Estimated by a model fitted to DFT

According to ML-estimated HSE06 hybrid DFT, interstitial vanadium complexed with interstitial Cr in diamond (carbon) (remark: shallow levels aren't counted) has a (0/+) donor level above the valence band of 3.57 eV.
At the estimated HSE06 level, Pd on Si's site next to interstitial O in diamond cubic Si in Fd-3m (remark: shallow levels aren't counted) shows a position of the 0/-1 level above the VBM of 0.94 eV.
At the surrogate HSE06 level, the Se_N substitutional defect immediately neighbouring substitutional Cl on the N site in bulk hexagonal BN (remark: shallow levels aren't counted) shows a transition level for +3/+2 relative to the VBM of 2.6 eV.
At the estimated HSE06 level, one Re atom in place of a host Zn atom directly beside the Ta_Zn substitutional defect in ZnTe in F-43m (remark: shallow levels aren't counted) shows a thermodynamic charge transition level (+2/+1) from the valence band of 0.82 eV.
According to estimated HSE06, a missing aluminum atom beside lithium replacing an aluminum atom in α-Al2O3 (remark: shallow levels aren't counted) has a transition level above valence band (0/-1) of 1.61 eV.
At the estimated HSE06 level, Ag on Be's site next to Sc on Be's site in wurtzite BeO in P63mc (remark: shallow levels aren't counted) shows a -2/-4 ionization level above the VBM of 9.5 eV.
At the ML-HSE06 level, a Si_Zr substitution beside substitutional Sc on the Hf sublattice in HfZrO4 in Pc (an ordered alloy) (remark: shallow levels aren't counted) shows a (-2/-3) level measured from the valence band maximum of 5.23 eV.
According to ML-HSE06, the nearest-neighbour pair of the C-on-O substitution and the Al-on-Sn substitution in rutile SnO2 in P42/mnm (remark: shallow levels aren't counted) has a transition level above valence band (+5/+3) of 1.67 eV.
At the estimated HSE06 level, a nearest-neighbor pair of Nb substituting for Hf and F substituting for O in monoclinic HfO2 in P21/c (remark: shallow levels aren't counted) shows a E(0/-2) − E_VBM of 5.67 eV.
At the ML-predicted HSE06 level, C on O's site next to Si on La's site in hexagonal La2O3 in P-3m1 (remark: shallow levels aren't counted) shows a transition level for +7/+5 relative to the VBM of 2.12 eV.
According to surrogate HSE06, the Cu_i-H_i complex in B1 MgO (remark: shallow levels aren't counted) has a +3/+2 level relative to the VBM of 1.84 eV.
According to ML-predicted hybrid DFT (HSE06), a vanadium dopant on a Si site neighboring a Ti dopant on a Si site in 4H-SiC in P6₃mc, #186 (remark: shallow levels aren't counted) has a transition level above valence band (0/-1) of 1.99 eV.
At the ML-predicted HSE06 hybrid DFT level, a defect pair of a native zinc interstitial and a vanadium interstitial defect in zinc oxide (remark: shallow levels aren't counted) shows a (3+/2+) triple donor level above the valence band of 2.08 eV.
According to ML-estimated HSE06, P on the Zr sublattice next to a vacancy on the Zr sublattice in monoclinic ZrO2 (remark: shallow levels aren't counted) has a 0/-3 thermodynamic level (from VBM) of 1.73 eV.
At the surrogate HSE06 level, a complex of interstitial F and an extra, interstitial N atom in fluorite CaF2 (remark: shallow levels aren't counted) shows a transition level above valence band (-1/-2) of 4.95 eV.
At the ML-estimated HSE06 level, a complex of Sc replacing a W atom and the W vacancy in bulk 2H-WS2 (remark: shallow levels aren't counted) shows a -2/-3 thermodynamic level (from VBM) of 1.07 eV.
At the ML-predicted HSE06 level, one Mg atom in place of a host Si atom immediately neighbouring a single Y atom replacing Si in alpha-quartz SiO2 (remark: shallow levels aren't counted) shows a ε(-1/-2) − E_V of 4.31 eV.
At the ML-estimated HSE06 level, the Hf-on-Si substitution in the first coordination shell of the Ba-on-Si substitution in HfSiO4 in I41/amd (remark: shallow levels aren't counted) shows a -1/-2 level, VBM-referenced of 2.75 eV.
At the ML-predicted HSE06 level, a nearest-neighbor pair of lithium in place of one indium atom and beryllium in place of one gallium atom in crystalline InGaZnO4, with Ga and Zn ordered in rows (remark: shallow levels aren't counted) shows a -1/-2 charge-state transition energy above the VBM of 1.28 eV.
At the estimated HSE06 level, a complex of a Mn atom occupying an In site and Mo on the In site in bixbyite In2O3 in Ia-3 (remark: shallow levels aren't counted) shows a transition level above valence band (+4/+3) of 0.37 eV.
At the ML-estimated HSE06 level, the Al_Si-V_Ge complex in zinc-blende SiGe in F-43m (an ordered alloy) (remark: shallow levels aren't counted) shows a transition level above valence band (0/-1) of 0.15 eV.
According to surrogate HSE06, the N_i defect next to the Ca_Ga substitutional defect in wurtzite GaN (remark: shallow levels aren't counted) has an energy of the 0/-1 transition above the valence band top of 2.48 eV.
At the ML-HSE06 level, a nearest-neighbor pair of Li on the Ge site and B replacing a Ge atom in alpha-quartz GeO2 in P3121 (remark: shallow levels aren't counted) shows a location of ε(-3/-4) above the valence band edge of 4.54 eV.
According to surrogate HSE06, one Cl atom in place of a host Ge atom with Be at a site normally held by Ge as its nearest neighbour in diamond-cubic Ge in Fd-3m (remark: shallow levels aren't counted) has a 0/-1 charge-state transition energy above the VBM of 0.66 eV.